Machine-learning estimates, not calculations

Compound & Space group & Case & Theory & Result \\
\hline
BN & - & Be_B bound to a nearest-neighbour B vacancy, q = -4, zinc-blende & ML-estimated r2SCAN & migration barrier 2.87 eV \\
ZnO & P63mc & Ge(Zn) diffusing via V(Zn) carrying total charge 0, wurtzite & ML-predicted r2SCAN & migration barrier 1.7 eV \\
rock-salt TaC & - & Li on C moving with a neighbouring V_C & ML-predicted r2SCAN & migration enthalpy 3.6 eV \\
tetragonal SrTiO3 & - & diffusing W interstitials with charge +2 & ML-HSE06 & kinetic barrier to long-range diffusion 1.94 eV \\
CoSi2 & Fm-3m & tellurium hopping via vacancies, fluorite-type, on Si's site, paired with a vacancy of Si & ML-r2SCAN & energy barrier for diffusion (excluding formation) 2.14 eV \\
anatase TiO2 & - & mobile interstitial Cr in charge state +4 & ML-estimated HSE06 & migration barrier 1.43 eV \\
bixbyite In2O3 & - & +2 state of He(i) & estimated r2SCAN & energy barrier for diffusion (excluding formation) 1.1 eV \\
CaF2 & Fm-3m & interstitial La [+3], fluorite-type & estimated r2SCAN & migration enthalpy 2.86 eV \\
Ga2O3 & C2/m & 0 state of N_int, β-phase & surrogate HSE06 & hopping barrier for long-range diffusion 1.32 eV \\
zinc-blende AlAs & - & interstitially diffusing W with charge +3 & ML-r2SCAN & rate-limiting migration barrier 1.73 eV \\
GeO2 & P42/mnm & diffusing Mo interstitials in the +3 charge state, rutile & ML-predicted HSE06 & activation energy for migration 2.12 eV \\
HfZrO4 & Pc & Se in interstitial configuration carrying total charge 0, ordered ferroelectric & surrogate HSE06 & kinetic barrier to long-range diffusion 0.98 eV \\
LaAlO3 & - & B on interstitial sites with charge -1, rhombohedral & ML-r2SCAN & migration barrier 1.84 eV \\
MgO & Fm-3m & P migration by the interstitial mechanism, rock-salt, charge +5 & estimated r2SCAN & diffusion barrier 3.2 eV \\
HfO2 & P21/c & I_i^+1, monoclinic & ML-predicted HSE06 & migration barrier 1.88 eV \\
bixbyite Y$_{2}$O$_{3}$ & - & diffusion of interstitial vanadium, q = +5 & surrogate DFT (r2SCAN) & migration barrier 2.06 eV \\
3C-SiC & - & In interstitial in the +1 charge state & ML-estimated r2SCAN & migration enthalpy 2.02 eV \\
ZrO2 & P42/nmc & vacancy-mediated boron diffusion, tetragonal, on Zr's site, paired with a vacancy of Zr, charge -5 & ML-predicted HSE06 & energy barrier for diffusion (excluding formation) 2.4 eV \\
Al2O3 & C2/m & Mn migration by the vacancy mechanism, θ-phase, on Al's site, paired with a vacancy of Al, charge -2 & surrogate r2SCAN & rate-limiting migration barrier 2.79 eV \\
GaAs & F-43m & interstitial Fe diffusion, zinc-blende, charge +3 & ML-r2SCAN & migration enthalpy 0.97 eV \\
YF3 & - & interstitial S atom with charge 0, orthorhombic & estimated r2SCAN & energy barrier for diffusion (excluding formation) 0.55 eV \\
zinc-blende ZnSe & - & interstitial Fe atom carrying total charge +2 & ML-predicted r2SCAN & kinetic barrier to long-range diffusion 0.56 eV \\
ZnTe & - & substitutional As on the Te sublattice diffusing with a Te vacancy in charge state -1, zinc-blende & ML-estimated HSE06 & migration barrier 2.01 eV \\
C & - & Pd atom at an interstitial site [+1], diamond-cubic & ML-r2SCAN & long-range migration barrier 2.37 eV \\